Estimates, from a fitted model

For each compound: ML-estimated band gap [electron-volts]; ML-estimated volume per atom [Å³/atom]; ML-estimated highest zone-centre phonon frequency [cm⁻¹]; ML-estimated thermal conductivity κ [W/m·K]; ML-estimated shear modulus [GPa]
Sr2CoAg2S0.2Se1.8O2: 1.52, 18.10, 460, 1.3, 32.1
Sb1.93Cu0.07S3: 1.54, 24.4, 336, 1.2, 15.5
In0.83Ga0.17N: 1.23, 14.63, 649, 28, 64
Ge0.81Sn0.19S: 1.45, 21.8, 328, 0.9, 19.9
B0.94O0.06: 2.03, 7.41, 1247, 47, 177
RbLi0.2W1.8O6: 3.49, 14.86, 1040, 1.8, 37.3
Gd0.05Ho0.95MnO3: 1.34, 11.60, 651, 2.7, 73
Sr3CrO6: 1.45, 15.93, 855, 2.3, 27.6
Sb2S0.06Se2.94: 1.15, 27.1, 238, 0.9, 14.1
AgCa0.6Cu0.4VO4 (#62): 2.11, 12.99, 907, 1.2, 29.3
Mg1.88Zn0.12Ga2S5: 3.51, 20.1, 473, 3.3, 26.0
Cs1.6Rb0.4CS3: 3.46, 31.5, 1154, 0.66, 5.5
Ag6PSe5Br: 1.51, 23.2, 378, 0.22, 10.9
Te4Br5: 1.50, 34.6, 207, 0.68, 7.6
Sr10TiBr3N7: 1.94, 22.9, 617, 1.6, 28.3
Eu2.95Cd0.05Ag2Ge2Se8: 2.03, 26.1, 251, 0.71, 18.0
Eu0.94Ba0.06Mg2Bi2: 0.29, 31.3, 218, 3.5, 23.5
Al2Mn(SeO)2: 3.28, 18.42, 705, 2.8, 28.6
SrPd(IO3)4: 1.91, 15.88, 830, 1.3, 16.6
ZnAg2SiTe4: 1.60, 29.0, 346, 0.69, 16.8
K2.94Rb0.06Sb: 1.11, 42.3, 138, 1.0, 6.6
K0.1Cs0.9CeCdSe3: 2.35, 32.8, 222, 0.8, 12.4
TbIrTeO6 (P-31c): 1.12, 12.96, 742, 4.5, 56
Y4Ti(SO)4: 0.98, 17.43, 603, 2.0, 45.7
K3SrMnN3: 0.86, 20.6, 869, 2.0, 18.0
Li9N2.3O1.7: 2.76, 9.05, 710, 5.3, 50
Cs2AgBi0.58Sb0.42Br6: 2.15, 36.0, 188, 0.33, 8.9
In0.67Al0.33N (#186): 2.08, 13.54, 724, 22, 76
C12OF10: 2.69, 12.01, 1835, 2.3, 5.00
Nb2Hg3Rh6O17: 1.61, 11.55, 725, 3.1, 58
Cd0.25Hg0.75Te: 0.13, 33.7, 150, 1.1, 14.5
Sc2Sb2SeO11: 4.03, 12.41, 879, 4.9, 61